Estimates for ideal, clean interfaces

Q: What does ML-r²SCAN+rVV10 give for P-6m2 MoC(10-10) on P63/mmc Ho(10-10)?
A: The work of separation W_sep is 4.37 J/m^2.

Task: estimate the ML-r²SCAN+rVV10 result for a film of hexagonal AlN (10-10) on rhombohedral LaCuO2 (01-12).
Answer: work of separation W_sep 1.66 J/m^2

Task: estimate the ML-r²SCAN+rVV10 result for a film of orthorhombic W2C (101) on tetragonal Hf3Si2 (100).
Answer: work of separation W_sep 4.84 J/m^2

Task: estimate the ML-r²SCAN+rVV10 result for a film of β-SiB3 (100) on zinc-blende AlSb (110).
Answer: work of separation W_sep 2.13 J/m^2

Q: What does ML-r²SCAN+rVV10 give for Cu3Au(111) on Si-ended Ti3SiC2(0001) (312 MAX structure) (remark: this method has passed no lab check, and failed one on pairs that react)?
A: The work of separation W_sep is 2.96 J/m^2.

Task: estimate the ML-r²SCAN+rVV10 result for a film of AlB2-type ThNi2 (10-10) on cubic Li2Te (110) (remark: this method failed a lab check: work of separation).
Answer: work of separation W_sep 1.29 J/m^2

Task: estimate the ML-r²SCAN+rVV10 result for a film of C15 ScNi2 (110) on hexagonal Ti3Se4 (10-10).
Answer: work of separation W_sep 2.15 J/m^2

Task: estimate the ML-r²SCAN+rVV10 result for a film of α-AlAsO4 (10-12) on cubic BeS (110).
Answer: work of separation W_sep 1.56 J/m^2

Task: estimate the ML-r²SCAN+rVV10 result for Co(0001) on HfC(001) (rock salt structure) (remark: this method has passed no lab check, and failed one on pairs that react).
Answer: work of separation W_sep 3.06 J/m^2

Task: estimate the ML-r²SCAN+rVV10 result for Fm-3m K2O(110) on I41/amd TiO2(101).
Answer: work of separation W_sep 1.08 J/m^2

Task: estimate the ML-r²SCAN+rVV10 result for a film of tetragonal CrO2 (101) on cubic SrHg (110).
Answer: work of separation W_sep 2.46 J/m^2

Task: estimate the ML-r²SCAN+rVV10 result for a film of bcc Na (111) on cubic HfN (100).
Answer: work of separation W_sep 0.64 J/m^2

Task: estimate the ML-r²SCAN+rVV10 result for P63/mmc Co(10-10) on P6/mmm LaGa2(10-12).
Answer: work of separation W_sep 2.73 J/m^2

Q: What does ML-r²SCAN+rVV10 give for a film of fcc Rh (100) on orthorhombic LaGaO3 (001) (remark: this method failed a lab check: work of separation)?
A: The work of separation W_sep is 1.88 J/m^2.

Task: estimate the ML-r²SCAN+rVV10 result for a film of cubic ScPt (110) on rock-salt LiI (100) (remark: this method failed a lab check: work of separation).
Answer: work of separation W_sep 0.52 J/m^2

Q: What does ML-r²SCAN+rVV10 give for P42/mnm MoO2(101) on Cmmm Ta5B6(010)?
A: The work of separation W_sep is 3 J/m^2.

Q: What does ML-r²SCAN+rVV10 give for P63/mmc CaIn2P2(0001) on P63/mmc GaS(0001)?
A: The work of separation W_sep is 0.38 J/m^2.

Task: estimate the ML-r²SCAN+rVV10 result for Pnma LaYO3(100) on I41/amd ThCl4(101).
Answer: work of separation W_sep 1.25 J/m^2

Task: estimate the ML-r²SCAN+rVV10 result for Fm-3m SnF3(100) on I-42m Cu2CdSiTe4(001).
Answer: work of separation W_sep 0.41 J/m^2

Task: estimate the ML-r²SCAN+rVV10 result for a film of rhombohedral Ga2O3 (01-12) on monoclinic Ta2O5 (100).
Answer: work of separation W_sep 2.93 J/m^2

Q: What does ML-r²SCAN+rVV10 give for P63/mcm Ti5Si3(10-10) on Pm-3n Nb3Ge(100)?
A: The work of separation W_sep is 3.96 J/m^2.

Q: What does ML-r²SCAN+rVV10 give for a film of orthorhombic W2C (111) on cubic Ir (111)?
A: The work of separation W_sep is 5.08 J/m^2.

Q: What does ML-r²SCAN+rVV10 give for W(110) on Sr-ended SrMoO3(001) (cubic perovskite structure) (remark: this method has passed no lab check, and failed one on pairs that react)?
A: The work of separation W_sep is 1.43 J/m^2.

Q: What does ML-r²SCAN+rVV10 give for a film of wurtz-stannite Cu2CdSiSe4 (110) on hexagonal MnTe (10-10)?
A: The work of separation W_sep is 0.3 J/m^2.